Surrogate-model predictions

crystal; symmetry; case; method; result
zinc-blende ZnS; F4̄3m; S-site N adjacent to a Zn vacancy defect; ML-predicted DFT-HSE06; pairing energy (positive if bound) for neutral defects 1 eV
alpha-quartz SiO2; P3221; Zn on Si's site next to interstitial Be; estimated DFT-HSE06; pairing energy (positive if bound) for (Zn_Si-Beᵢ)⁻¹ formed from Zn_Si⁻² + Beᵢ⁺¹ 3.21 eV
2H-WS2; P63/mmc; Ga on W's site next to a vacancy of S; surrogate DFT-HSE06; pairing energy (positive if bound) for EF at the VBM 1.06 eV
HfZrO₄; Pc; Zr-site Ge adjacent to O-site N, ordered mixed crystal; ML-DFT-HSE06; pairing energy (positive if bound) for neutral defects 0.63 eV
4H-SiC; -; C-site Pt adjacent to a Si-on-C antisite defect; ML-predicted DFT-HSE06; pairing energy (positive if bound) for (Pt_C-Si_C)⁻² formed from Pt_C⁻² + Si_C⁰ 0.14 eV
monoclinic HfO₂; P2₁/c; Hf-site Mg adjacent to an O-on-Hf antisite defect; surrogate DFT-HSE06; pairing energy (positive if bound) for EF at midgap 0.64 eV
c-BN; -; B-site Cu adjacent to B-site Zn; ML-DFT-HSE06; pairing energy (positive if bound) for (Cu_B-Zn_B)⁻¹ formed from Cu_B⁰ + Zn_B⁻¹ 0.5 eV
Cu2O; Pn-3m; F on O's site next to interstitial Na; surrogate DFT-HSE06; pairing energy (positive if bound) for EF at midgap 0.79 eV